Estimated by a model fitted to DFT

Formula & Symmetry & Case & Theory & Remark & Result \\
\hline
α-quartz SiO$_{2}$ & - & Al$_{Si}$-Lu$_{Si}$ & ML-HSE06 & - & pairing energy (positive if bound) for Al$_{Si}^{0}$ + Lu$_{Si}^{0}$ → (Al$_{Si}$–Lu$_{Si}$)$^{0}$ 1 eV \\
HfO2 & Pca21 & Cd on Hf's site next to N on O's site & estimated HSE06 & shallow levels aren't counted & (+1/0) charge transition level above the VBM 2.29 eV \\
SiC & No. 186 & diffusion of interstitial Mn, 4H, singly positive & ML-predicted r2SCAN & - & migration barrier 2.86 eV \\
corundum (Al$_{2}$O$_{3}$) & - & La$_{Al}$-O$_{Al}$ & ML-HSE06 & - & pairing energy (positive if bound) for La$_{Al}^{0}$ + O$_{Al}^{+1}$ → (La$_{Al}$–O$_{Al}$)$^{+1}$ 1.23 eV \\
ordered Hf$_{0.5}$Zr$_{0.5}$O$_{2}$ & No. 7 & Si$_{Zr}$-Zn$_{Hf}$, an ordered alloy & ML-HSE06 & - & pairing energy (positive if bound) for Si$_{Zr}^{0}$ + Zn$_{Hf}^{-2}$ → (Si$_{Zr}$–Zn$_{Hf}$)$^{-2}$ 0.6 eV \\
wurtzite GaN & No. 186 & O$_{N}$-Cu$_{i}$ & surrogate HSE06 & shallow levels aren't counted & (+2/0) charge transition level above the VBM 2.37 eV \\
zinc-blende GaAs & F-43m & Nb on Ga's site next to interstitial Li & estimated HSE06 & shallow levels aren't counted & (+3/+2) charge transition level above the VBM 0.11 eV \\
diamond cubic Si & No. 227 & Pt$_{Si}$-Si$_{i}$ & estimated HSE06 & shallow levels aren't counted & (+2/+1) charge transition level above the VBM 0.23 eV \\
wurtzite ZnO & - & Si$_{Zn}$-Mn$_{i}$ & surrogate HSE06 & shallow levels aren't counted & (+4/+3) charge transition level above the VBM 0.97 eV \\
monoclinic ZrO2 & P21/c & S on O's site next to interstitial K & ML-estimated HSE06 & shallow levels aren't counted & (+1/0) charge transition level above the VBM 5 eV \\
β-Ga2O3 & C2/m & interstitial Be next to interstitial H & ML-HSE06 & - & pairing energy (positive if bound) for neutral defects 0.45 eV \\
w-AlN & - & P$_{Al}$-C$_{i}$ & ML-HSE06 & - & pairing energy (positive if bound) for P$_{Al}^{+2}$ + C$_{i}^{+2}$ → (P$_{Al}$–C$_{i}$)$^{+4}$ -1.68 eV \\